Estimates for ideal, clean interfaces

With ML-estimated r2SCAN+rVV10, we obtain for a film of tetragonal SnF4(001) on cubic BaSnO3(100) a work of separation of 0.4 J/m². Calculations on a film of cubic YIr2(111) on rock-salt HoS(100) with ML-estimated r2SCAN+rVV10 yield a work of separation of 2.2 J/m². Calculations on a film of hexagonal Ti3Se4(10-10) on rhombohedral RbPrSe2(10-14) with ML-estimated r2SCAN+rVV10 (remark: this method failed a lab check: work of separation) yield a work of separation of 0.9 J/m². Calculations on I4/mmm Tb2O2Te(102) on P-3m1 ThCu2P2(10-11) with ML-estimated r2SCAN+rVV10 yield a work of separation of 1.1 J/m². Calculations on Fm-3m Na2O(110) on R-3m Bi2GeTe4(0001) with ML-estimated r2SCAN+rVV10 yield a work of separation of 0.4 J/m². Calculations on a film of fcc Pd(100) on C40 TaGe2(10-10) with ML-estimated r2SCAN+rVV10 yield a work of separation of 4.1 J/m². With ML-estimated r2SCAN+rVV10, we obtain for Fm-3m NbN(100) on Im-3m V(111) a work of separation of 3.6 J/m². Calculations on a film of rhombohedral AlF3(0001) on rutile CoF2(100) with ML-estimated r2SCAN+rVV10 yield a work of separation of 0.9 J/m². With ML-estimated r2SCAN+rVV10, we obtain for a film of hexagonal V2AlC(0001) on cubic Mo3Ga(100) a work of separation of 5.2 J/m². With ML-estimated r2SCAN+rVV10, we obtain for Im-3m Cs(110) on Fd-3m LaNi2(110) a work of separation of 0.6 J/m². Calculations on the HfSi2(111)–Ag(001) interface with ML-estimated r2SCAN+rVV10 (remark: this method has passed no lab check, and failed one on pairs that react) yield a work of separation of 2 J/m². Calculations on a film of cubic NiAl(110) on tetragonal Pb2ZrTiO6(110) [perovskite (100)] with ML-estimated r2SCAN+rVV10 (remark: this method failed a lab check: work of separation) yield a work of separation of 1.4 J/m².